Surrogate-model predictions.

Calculations on BaO$_{14}$P$_4$Sc$_2$ (space group P$\bar{1}$) with ML-r²SCAN yield a strongest infrared line's intensity of 2767 km/mol.
With ML-r²SCAN, we obtain for YMnRuSi2 (space group I-4m2) a states at Fermi level of 0.318 per eV per atom.
Calculations on Ca6Zn2Ag4Ge3 (space group Fddd) with ML-r²SCAN yield a highest plasma frequency of 3.05 eV.
With ML-r²SCAN, we obtain for AuGeO$_6$Ta (space group C2/c) an elastic constant (C44) of 50.8 GPa.